Estimates, from a fitted model

For each compound: ML-estimated band gap [electron volts]; ML-estimated formation enthalpy [eV/atom]
LiIn$_{0.02}$Ga$_{0.98}$Te$_2$ = 2.13 -0.71
Cl$_6$Cs$_2$InK = 4.83 -2.01
Cs$_2$H$_9$Mn = 3.37 -0.12
Bi2Te2S0.02Se0.98O10 = 3.60 -1.17
Cs$_{0.7}$Li$_{0.3}$I = 5.63 -1.69
K$_{0.99}$GdTl$_{0.01}$Te$_2$ = 2.23 -1.58
Nb$_2$Cu$_{2.7}$Hg$_{0.3}$O$_8$ = 2.44 -1.90
OSe = 3.07 -0.55